# Output of a DFT surrogate for materials that may not exist

Calculations on a neutral vacancy on the Pd sublattice (V$_{\mathrm{Pd}}$) in Ba$_{2}$AuPd$_{3}$ (Fmmm) (Pd-rich conditions) with ML-r²SCAN yield a formation energy of 0.70 eV.

With ML-r²SCAN, we obtain for a neutral vacancy on the O sublattice (V$_{\mathrm{O}}$) in Zn$_{3}$Ti$_{3}$O$_{6}$(BO$_{3}$)$_{2}$ (P$\bar{6}$2m) (O-rich conditions) a formation energy of 4.46 eV.

With ML-r²SCAN, we obtain for a neutral Ba vacancy in BaCuNb2O7 (Pnma) (Ba-rich) a formation energy of 9.34 eV.

Calculations on a neutral O vacancy in RbTa4O6 (P4/mmm) (O-rich) with ML-r²SCAN yield a formation energy of 5.87 eV.

Calculations on a neutral vacancy on the Ag sublattice (V$_{\mathrm{Ag}}$) in Ag$_{2}$InGaTe$_{4}$ (I$\bar{4}$) (Ag-rich conditions) with ML-r²SCAN yield a formation energy of 0.38 eV.

With ML-r²SCAN, we obtain for a neutral Bi vacancy in HfBi (P63/mmc) (Bi-rich) a formation energy of 3.10 eV.

Calculations on a neutral vacancy on the Pd sublattice (V$_{\mathrm{Pd}}$) in PdP (P6$_{3}$/mmc) (Pd-rich conditions) with ML-r²SCAN yield a formation energy of 0.99 eV.

With ML-r²SCAN, we obtain for a neutral Sc vacancy in TbScS3 (Pnma) (Sc-rich) a formation energy of 8.33 eV.

Calculations on a neutral vacancy on the Se sublattice (V$_{\mathrm{Se}}$) in lithium selenoindate (I$\bar{4}$2d) (Se-rich conditions) with ML-r²SCAN yield a formation energy of 2.54 eV.

Calculations on a neutral vacancy on the O sublattice (V$_{\mathrm{O}}$) in Ga$_{3}$AlO$_{3}$ (P$\bar{3}$) (O-rich conditions) with ML-r²SCAN yield a formation energy of 5.14 eV.

Calculations on a neutral vacancy on the Ga sublattice (V$_{\mathrm{Ga}}$) in Ir$_{2}$GaAl (Fm$\bar{3}$m) (Ga-rich conditions) with ML-r²SCAN yield a formation energy of 0.11 eV.

With ML-r²SCAN, we obtain for a neutral vacancy on the Ca sublattice (V$_{\mathrm{Ca}}$) in Ca$_{2}$AsN (Cmcm) (Ca-rich conditions) a formation energy of 4.30 eV.

Calculations on a neutral vacancy on the Zr sublattice (V$_{\mathrm{Zr}}$) in zirconium oxide sulfide (P4/nmm) (Zr-rich conditions) with ML-r²SCAN yield a formation energy of 9.62 eV.

Calculations on a neutral N vacancy in Y10Hf3Ga3N10 (P-3m1) (N-rich) with ML-r²SCAN yield a formation energy of 4.27 eV.

Calculations on a neutral vacancy on the C sublattice (V$_{\mathrm{C}}$) in Ti$_{2}$C$_{3}$ (C2/m) (C-rich conditions) with ML-r²SCAN yield a formation energy of 0.05 eV.

With ML-r²SCAN, we obtain for a neutral vacancy on the Nd sublattice (V$_{\mathrm{Nd}}$) in NdAuAl (Pnma) (Nd-rich conditions) a formation energy of 2.96 eV.

Calculations on a neutral vacancy on the Mn sublattice (V$_{\mathrm{Mn}}$) in MnSr$_{2}$GaO$_{4}$F (I4/mcm) (Mn-rich conditions) with ML-r²SCAN yield a formation energy of 3.03 eV.

Calculations on a neutral vacancy on the Zn sublattice (V$_{\mathrm{Zn}}$) in Sr$_{3}$Ag$_{3}$Zn$_{2}$ (Cmcm) (Zn-rich conditions) with ML-r²SCAN yield a formation energy of 0.61 eV.

With ML-r2SCAN+rVV10, we obtain for a neutral vacancy on the Te sublattice (V$_{\mathrm{Te}}$) in Tb$_{4}$Rh$_{7}$Te$_{6}$ (Im$\bar{3}$m) (Te-rich conditions) a formation energy of 2.50 eV.

Calculations on a neutral vacancy on the P sublattice (V$_{\mathrm{P}}$) in LaFeP$_{2}$ (R3m) (P-rich conditions) with ML-r2SCAN+rVV10 yield a formation energy of 1.89 eV.

Calculations on a neutral vacancy on the Sr sublattice (V$_{\mathrm{Sr}}$) in Sr$_{2}$Pt$_{2}$In (C2/c) (Sr-rich conditions) with ML-r²SCAN yield a formation energy of 2.51 eV.

Calculations on a neutral vacancy on the O sublattice (V$_{\mathrm{O}}$) in Sn$_{9}$As$_{6}$OS$_{2}$ (Cm) (O-rich conditions) with ML-r²SCAN yield a formation energy of 2.47 eV.

Calculations on a neutral vacancy on the O sublattice (V$_{\mathrm{O}}$) in C$_{8}$H$_{4}$N$_{2}$O$_{2}$ (P2$_{1}$/c) (O-rich conditions) with ML-r²SCAN yield a formation energy of 2.78 eV.

With ML-r²SCAN, we obtain for a neutral vacancy on the C sublattice (V$_{\mathrm{C}}$) in C$_{10}$H$_{10}$O$_{4}$ (P2$_{1}$/c) (C-rich conditions) a formation energy of 0.41 eV.

With ML-r²SCAN, we obtain for a neutral vacancy on the O sublattice (V$_{\mathrm{O}}$) in Ca$_{2}$YMoO$_{6}$ (P6$_{3}$/mmc) (O-rich conditions) a formation energy of 4.88 eV.

Calculations on a neutral vacancy on the O sublattice (v$_{\mathrm{O}}$) in eldfellite-type NaV(SO$_{4}$)$_{2}$ (O-rich conditions) with ML-r2SCAN+U yield a formation energy of 2.76 eV.

Calculations on a neutral O vacancy in RbNbTeO6 (P4122) (O-rich) with ML-r²SCAN yield a formation energy of 2.31 eV.

Calculations on a neutral vacancy on the N sublattice (V$_{\mathrm{N}}$) in Ti$_{7}$In$_{2}$Ga$_{14}$GeN$_{24}$ (P$\bar{1}$) (N-rich conditions) with ML-r²SCAN yield a formation energy of 1.52 eV.

Calculations on a neutral O vacancy in RbTe3NbO9 (P-6c2) (O-rich) with ML-r²SCAN yield a formation energy of 2.56 eV.

With ML-r2SCAN+U, we obtain for a neutral vacancy on the O sublattice (V$_{\mathrm{O}}$) in Na$_{3}$NiRh$_{3}$O$_{8}$ (R$\bar{3}$m) (O-rich conditions) a formation energy of 2.81 eV.

With ML-r²SCAN, we obtain for a neutral vacancy on the Ru sublattice (V$_{\mathrm{Ru}}$) in La$_{8}$Th$_{2}$Si$_{2}$Os$_{3}$Ru$_{13}$Pt (I4/mmm) (Ru-rich conditions) a formation energy of 0.09 eV.

With ML-r²SCAN, we obtain for a neutral Ag vacancy in Hf3Zr3AgAuO2 (P-4m2) (Ag-rich) a formation energy of 1.72 eV.